Formula; Theory; Remark; ΔEc (second layer relative to the first layer) [eV]
interface of InAlP (In fraction 0.1875) with AlGaAs (Al fraction 0.75), coherently strained to (110)-oriented Ge; ML-HSE06 + spin-orbit coupling; this method failed a lab check; 0.26
GaSb/Al0.875Ga0.125As0.0625Sb0.9375 on GaAs(001); ML-HSE06 + spin-orbit coupling; this method failed a lab check; -0.21
interface of AlSb with InAlAs (In fraction 0.25), coherently strained to (001)-oriented InAs0.25P0.75; ML-HSE06 + spin-orbit coupling; this method failed a lab check; -0.18
interface of InGaAs (In fraction 0.9375) with Al0.5625Ga0.4375As0.125Sb0.875, coherently strained to (001)-oriented GaSb; ML-HSE06 + spin-orbit coupling; this method failed a lab check; 1.31
ZnTe/MgSe on InP(001); ML-HSE06 + spin-orbit coupling; this method failed a lab check; -0.44
interface of MgSTe (Te fraction 0.6875) with In0.5Al0.3125Ga0.1875As, coherently strained to (001)-oriented In0.6875Al0.3125As; ML-HSE06 + spin-orbit coupling; this method failed a lab check; -1.02
interface of InAsP (P fraction 0.5) with InAsSb (Sb fraction 0.8125), coherently strained to (001)-oriented InP; ML-HSE06 + spin-orbit coupling; this method failed a lab check; 0.23
interface of AlAs with InSb, coherently strained to (001)-oriented InP; ML-HSE06 + spin-orbit coupling; this method failed a lab check; -0.18